A fitted model's guesses for possibly hypothetical materials (not simulated directly):

We ran ML-r2SCAN with HSE06 band edges on antisite silver on the germanium sublattice in Ag3GeP7 [P21/m] (at the chemical potential limit most favorable to the defect) (remark: further charges may be stable) and found that its midgap formation energy is 0.8 eV.
When BaMgMnN2 [P4/nmm] is calculated with ML-DFT-r2SCAN, the modulus of rigidity is 43 GPa.